Learned estimates of DFT results for possibly hypothetical materials (not calculations):

Formula & Symmetry & Case & Functional & Remark & Result \\
\hline
NbCrN/AlGaN₂(0001) metal-semiconductor junction & - & - & ML-r²SCAN & - & interface energy -0.09 J/m² \\
Al₀.₃₇₅Ga₀.₆₂₅As₀.₀₆₂₅Sb₀.₉₃₇₅–In₀.₇₅Al₀.₂₅P heterointerface, pseudomorphic on AlSb(001) & - & - & ML-HSE06 + spin-orbit coupling & this method failed a lab check & hole barrier from the first layer into the second 0.63 eV \\
Ti3Ga on CdZnTe2(001) & - & - & ML-r²SCAN & - & interface energy 0.39 J/m² \\
Pb₉H₈AgN₅O₃S₂ & No. 4 & - & ML-r2SCAN+rVV10 & - & bulk modulus 25.7 GPa \\
Re₄Al₅Ba₃O₁₁N₅ & No. 160 & - & ML-r²SCAN & - & bulk modulus 159 GPa \\
Fd3̄m ZnGa₂O₄(100) grown on F4̄3m AlSb(110) & - & - & ML-r2SCAN+rVV10 with HSE06 band edges & - & valence offset (film less substrate) -3.45 eV \\
Pnma SrGd₂O₄(100) grown on Pca2₁ HfO₂(110) & - & - & ML-r2SCAN+rVV10 with HSE06 band edges & 4f levels left out & valence offset (film less substrate) 0.57 eV \\
La4Pd3Pt3Au8 & I4/mmm & - & ML-HSE & - & predicted band gap 0.00 eV \\
WC & No. 187 & (101̄0) face & ML-r²SCAN & - & adsorption energy of CO by r2SCAN -2.73 eV \\
Sr4PdSb12 & Im-3m & - & ML-r²SCAN & - & bulk modulus 50.3 GPa \\
Ti₂MnAgO₇ & No. 5 & 300 K & ML-r2SCAN+U & - & isotopically pure lattice thermal conductivity 1.92 W/(m K) \\
Ni₂CoHoB₂ & No. 65 & - & ML-r²SCAN & - & bulk modulus 205 GPa \\
Ni(NO3)2 & P-3 & - & ML-r2SCAN+U & - & mean electron effective mass 12.1 m_e \\
Mn₂GeO₅ & No. 15 & - & ML-r2SCAN+U & - & bulk modulus 150 GPa \\
CrThTe & No. 139 & - & ML-r2SCAN+rVV10 & - & predicted band gap 0.00 eV \\
In0.125Ga0.875As/In0.9375Ga0.0625As0.8125P0.1875 on AlSb(001) & - & - & ML-HSE06 + spin-orbit coupling & this method failed a lab check & hole barrier from the first layer into the second 0.31 eV \\
Sn₄Sc₈Cs₃O₂₄ & No. 87 & - & ML-HSE & - & predicted band gap 0.07 eV \\
Cr₂AlHfC₃ & No. 227 & - & ML-r²SCAN & - & plasma frequency 1.79 eV \\
Bi₅ScPr₂BaAs₃ & No. 36 & (110) face & ML-r2SCAN+rVV10 & - & work function 3.97 eV \\
HfSi on GaN(10-10) & - & - & ML-r²SCAN & - & interface energy 0.95 J/m² \\
GaHg₂CuS₄ & No. 82 & fluorine atom occupying a sulfur lattice site, at the chemical potential limit most favorable to the defect & ML-r2SCAN with HSE06 band edges & further charges may be stable & formation energy with Fermi level in mid gap 0.70 eV \\
CoAl(110) deposited on AlN(101̄0) & - & - & ML-r2SCAN+rVV10 with HSE06 band edges & - & electron barrier 3.07 eV \\
GaNiY & No. 189 & - & ML-r²SCAN & - & formation energy -0.64 eV/atom \\
Y₂Ni₆SiRh & No. 166 & - & ML-r²SCAN & - & plasma frequency 2.69 eV \\